Task: estimate the ML-r²SCAN result for MgPt6Ga (P4/mmm).
Answer: plasma frequency 5.3 eV

Task: estimate the ML-r²SCAN result for intermetallic LiTaNb2 (Cm, No. 8).
Answer: plasma frequency 4.5 eV